Surrogate-model predictions

Formula & Symmetry & System & Theory & Result \\
\hline
CaF2 & Fm-3m & Ga on F's site next to interstitial C & ML-estimated HSE06 hybrid DFT & E$_{bind}$ ((Ga$_\text{F}$-C$_\text{i}$)$^{0}$ formed from Ga$_\text{F}^{0}$ + C$_\text{i}^{0}$, positive = bound) 2.58 eV \\
α-quartz GeO2 & P3121 & Al on Ge's site next to interstitial Cl & surrogate HSE06 hybrid DFT & E$_{bind}$ (neutral defects, positive = bound) 3.54 eV \\
c-BN & - & nearest-neighbor P$_\text{N}$–Fe$_\text{i}$ pair & ML-predicted HSE06 hybrid DFT & E$_{bind}$ ((P$_\text{N}$-Fe$_\text{i}$)$^{-}$ formed from P$_\text{N}^{0}$ + Fe$_\text{i}^{-}$, positive = bound) 0.69 eV \\
MgO & Fm-3m & As on O's site next to a vacancy of O & ML-predicted HSE06 hybrid DFT & E$_{bind}$ (E$_F$ at midgap, positive = bound) 1.35 eV \\
wurtzite AlN & P6$_3$mc, hexagonal & nearest-neighbor La$_\text{Al}$–V$_\text{N}$ pair & ML-HSE06 hybrid DFT & E$_{bind}$ (E$_F$ at the VBM, positive = bound) 1.7 eV \\
wurtzite GaN & P63mc & Cd on Ga's site next to Sr on Ga's site & ML-estimated HSE06 hybrid DFT & E$_{bind}$ ((Cd$_\text{Ga}$-Sr$_\text{Ga}$)$^{2-}$ formed from Cd$_\text{Ga}^{-}$ + Sr$_\text{Ga}^{-}$, positive = bound) -0.48 eV \\
alpha-beryllium oxide & - & Li on the Be site complexed with Ag on the Be site & ML-predicted HSE06 hybrid DFT & E$_{bind}$ (neutral defects, positive = bound) 0.85 eV \\
HfZrO4 & Pc & Al on Zr's site next to Ca on Zr's site, an ordered alloy & estimated HSE06 hybrid DFT & E$_{bind}$ ((Al$_\text{Zr}$-Ca$_\text{Zr}$)$^{+}$ formed from Al$_\text{Zr}^{+}$ + Ca$_\text{Zr}^{0}$, positive = bound) 1.39 eV \\
InGaZnO$_4$ & P2/m, monoclinic & nearest-neighbor Zr$_\text{Ga}$–H$_\text{i}$ pair, modeled as an ordered alloy & ML-predicted HSE06 hybrid DFT & E$_{bind}$ ((Zr$_\text{Ga}$-H$_\text{i}$)$^{2+}$ formed from Zr$_\text{Ga}^{+}$ + H$_\text{i}^{+}$, positive = bound) -0.16 eV \\
α-quartz SiO2 & P3221 & Be on Si's site next to Mg on Si's site & estimated HSE06 hybrid DFT & E$_{bind}$ ((Be$_\text{Si}$-Mg$_\text{Si}$)$^{+}$ formed from Be$_\text{Si}^{0}$ + Mg$_\text{Si}^{+}$, positive = bound) 2.66 eV \\
4H-SiC & P63mc & B on C's site next to Te on Si's site & estimated HSE06 hybrid DFT & E$_{bind}$ ((B$_\text{C}$-Te$_\text{Si}$)$^{-}$ formed from B$_\text{C}^{-}$ + Te$_\text{Si}^{0}$, positive = bound) 0.81 eV \\
zinc-blende GaP & F-43m & Na on Ga's site next to interstitial Na & ML-HSE06 hybrid DFT & E$_{bind}$ ((Na$_\text{Ga}$-Na$_\text{i}$)$^{0}$ formed from Na$_\text{Ga}^{-}$ + Na$_\text{i}^{+}$, positive = bound) 0.76 eV \\
monoclinic HfO$_2$ & P2$_1$/c, monoclinic & nearest-neighbor C$_\text{O}$–Fe$_\text{i}$ pair & ML-predicted HSE06 hybrid DFT & E$_{bind}$ ((C$_\text{O}$-Fe$_\text{i}$)$^{2+}$ formed from C$_\text{O}^{+}$ + Fe$_\text{i}^{+}$, positive = bound) 1.4 eV \\
B4 ZnO & - & nearest-neighbor Ba$_\text{Zn}$–Zr$_\text{Zn}$ pair & ML-estimated HSE06 hybrid DFT & E$_{bind}$ ((Ba$_\text{Zn}$-Zr$_\text{Zn}$)$^{2+}$ formed from Ba$_\text{Zn}^{0}$ + Zr$_\text{Zn}^{2+}$, positive = bound) 0.13 eV \\
diamond-cubic Ge & Fd-3m & As on Ge's site next to interstitial vanadium (V, which isn't a vacancy) & estimated HSE06 hybrid DFT & E$_{bind}$ ((As$_\text{Ge}$-vanadium$_\text{i}$)$^{0}$ formed from As$_\text{Ge}^{+}$ + vanadium$_\text{i}^{0}$ + e⁻, positive = bound) 0.44 eV \\
cubic ZnSe & - & nearest-neighbor Cr$_\text{i}$–Ni$_\text{i}$ pair & ML-estimated HSE06 hybrid DFT & E$_{bind}$ (E$_F$ at the CBM, positive = bound) 0.37 eV \\
hexagonal La$_2$O$_3$ & - & nearest-neighbor Lu$_\text{La}$–P$_\text{La}$ pair & ML-HSE06 hybrid DFT & E$_{bind}$ (E$_F$ at the CBM, positive = bound) 0.18 eV \\
2H-MoS2 & P63/mmc & Sn on Mo's site next to interstitial O & estimated HSE06 hybrid DFT & E$_{bind}$ (E$_F$ at the VBM, positive = bound) 0.05 eV \\
C & Fd-3m & Be on C's site next to Te on C's site & ML-estimated HSE06 hybrid DFT & E$_{bind}$ ((Be$_\text{C}$-Te$_\text{C}$)$^{+}$ formed from Be$_\text{C}^{-}$ + Te$_\text{C}^{2+}$, positive = bound) 4.53 eV \\
beta-Si$_3$N$_4$ & - & nearest-neighbor Na$_\text{i}$–Na$_\text{i}$ pair & ML-estimated HSE06 hybrid DFT & E$_{bind}$ ((Na$_\text{i}$-Na$_\text{i}$)$^{0}$ formed from Na$_\text{i}^{-}$ + Na$_\text{i}^{+}$, positive = bound) 1.65 eV \\
bixbyite In$_2$O$_3$ & Ia-3, cubic & nearest-neighbor C$_\text{O}$–S$_\text{O}$ pair & ML-HSE06 hybrid DFT & E$_{bind}$ (E$_F$ at midgap, positive = bound) -0.2 eV \\
cubic Y2O3 & Ia-3 & interstitial Be next to interstitial Be & estimated HSE06 hybrid DFT & E$_{bind}$ (neutral defects, positive = bound) 0.41 eV \\
sinoite (Si$_2$N$_2$O) & - & nearest-neighbor V$_\text{N}$–H$_\text{i}$ pair & estimated HSE06 hybrid DFT & E$_{bind}$ (E$_F$ at midgap, positive = bound) 3.18 eV \\
beta-Ga2O3 & C2/m & N on O's site next to Se on O's site & estimated HSE06 hybrid DFT & E$_{bind}$ ((N$_\text{O}$-Se$_\text{O}$)$^{3+}$ formed from N$_\text{O}^{+}$ + Se$_\text{O}^{2+}$, positive = bound) 0.79 eV \\
zinc-blende GaAs & F-43m & Ge on Ga's site next to Zn on Ga's site & estimated HSE06 hybrid DFT & E$_{bind}$ ((Ge$_\text{Ga}$-Zn$_\text{Ga}$)$^{0}$ formed from Ge$_\text{Ga}^{+}$ + Zn$_\text{Ga}^{-}$, positive = bound) 0.29 eV \\
c-Si & - & nearest-neighbor Pt$_\text{Si}$–Fe$_\text{i}$ pair & ML-HSE06 hybrid DFT & E$_{bind}$ ((Pt$_\text{Si}$-Fe$_\text{i}$)$^{-}$ formed from Pt$_\text{Si}^{-}$ + Fe$_\text{i}^{0}$, positive = bound) 0.91 eV \\
zircon-type HfSiO$_4$ & - & nearest-neighbor V$_\text{Hf}$–V$_\text{Hf}$ pair & ML-predicted HSE06 hybrid DFT & E$_{bind}$ (E$_F$ at midgap, positive = bound) -2.78 eV \\
zircon-type ZrSiO$_4$ & - & nearest-neighbor Ge$_\text{Zr}$–P$_\text{Si}$ pair & ML-estimated HSE06 hybrid DFT & E$_{bind}$ ((Ge$_\text{Zr}$-P$_\text{Si}$)$^{3-}$ formed from Ge$_\text{Zr}^{2-}$ + P$_\text{Si}^{-}$, positive = bound) 0.18 eV \\